Estimated by a model fitted to DFT

Calculations on Na₂S₅(001) on CaO(100) with surrogate r2SCAN+rVV10 yield a separation work of 0.37 J/m^2.